Formula & Theory & Remark & E_c − E_F at the interface [eV] \\
\hline
Pnma Ru2Si(001) on Cmm2 V2MoO8(010) & ML-r2SCAN+rVV10 with HSE06 band edges & this method failed a lab check & -0.13 \\